Estimated by a model fitted to DFT

## Ta(110) on top of NbSi2(0001)
ML-estimated r2SCAN+rVV10 results
remark: this method has passed no lab check, and failed one on pairs that react
work of separation: 4.97 J/m2

## ScGe(010) on top of PtGe2(010)
ML-estimated r2SCAN+rVV10 results
work of separation: 1.88 J/m2

## ErSb(100) on top of LaInO3(001)
ML-estimated r2SCAN+rVV10 results
remark: this method failed a lab check: work of separation
work of separation: 1.26 J/m2

## HfH2(101) on top of PrOCl(001)
ML-estimated r2SCAN+rVV10 results
remark: this method failed a lab check: work of separation
work of separation: 0.4 J/m2